Surrogate-model predictions for known or invented materials (not simulated directly):

Calculations on tetragonal K2PbNiO4 [P4/n] with ML-r2SCAN+U yield a formation energy with spin-orbit coupling of -1.3 eV/atom. Calculations on Mg3Al3FeCo4Ir2 [R-3m] with ML-DFT-r2SCAN yield a states at Fermi level with spin-orbit coupling of 0.34 per eV per atom. With ML-DFT-r2SCAN, we obtain for rhombohedral NaSnBi6 [R-3] a density of 8.8 g/cm³. With ML-DFT-r2SCAN, we obtain for cubic PrSc20Ta4Nb5Cr2 [Fd-3m] a colour CIELAB (L*) of 80.